Estimated by a model fitted to DFT

We ran estimated r2SCAN+rVV10 on Fm-3m PbSe(111) on P-3m1 CaZn2As2(0001) and found that its ideal work of separation is 0.52 J/m².